Machine-learning estimates:

LaOBr (001) (matlockite structure) covered by Os (0001)
functional: ML-r2SCAN+rVV10
remark: this method failed a lab check
separation work: 0.48 J/m2

Be2SnTe3 in R3m, temperature: 300
functional: ML-r2SCAN+rVV10
κ_L (avg., isotopically pure, 300 K, r2SCAN-BTE): 5.5 W/mK

Zn0.4375Cd0.5625Se/In0.25Ga0.75As0.25P0.25Sb0.5 on InP(001)
functional: ML-HSE06+SOC
remark: this method failed a lab check
electron barrier from Zn0.4375Cd0.5625Se into In0.25Ga0.75As0.25P0.25Sb0.5: 0.27 eV

a-WSbSeS (atomic ratio W:Sb:Se:S = 17:9:44:30)
functional: ML-DFT-r2SCAN
remark: a learned potential made the glass
DC dielectric constant: 11.9

triclinic C5H6LiF3O3 in P-1, no. 2
functional: ML-r2SCAN+rVV10
K_0: 15.5 GPa

monoclinic Ba2Ca2As2S in Cm, no. 8
functional: ML-r2SCAN and r2SCAN+rVV10
low-frequency dielectric constant: 16.3

La10Mg2In2Sn2Ir in P4/nmm, (001) surface
functional: ML-DFT-r2SCAN
E_surf: 0.71 J/m2

orthorhombic YPb2Sn in Cmcm, no. 63
functional: ML-DFT-r2SCAN
estimated bandgap energy: 0.00 eV

triclinic CsFe2PaBr8 in P1, no. 1
functional: ML-r2SCAN+U+rVV10
m_e*: 23.4 m₀

hexagonal V2O in P63/mmc, no. 194
functional: ML-DFT-r2SCAN
average linear thermal expansion coefficient at room temperature: 7.2 ppm/°C

Si3N4 (10−10) (β-silicon nitride structure) covered by CuAu (101)
functional: ML-r2SCAN+rVV10 with HSE06 band edges
Schottky barrier height for electrons: 3.92 eV

Hf in P63/mmc, dilute Ag solute
functional: ML-DFT-r2SCAN
solution enthalpy referenced to the pure solute element: 0.45 eV